Properties predicted by machine learning for known or invented materials (not first-principles results):

| Compound | Symmetry | Method | Phonon contribution to the Helmholtz free energy (T = 600 K) [meV atom⁻¹] |
|---|---|---|---|
| AgMgRhF6 | P312 | ML-r2SCAN+U | -90 |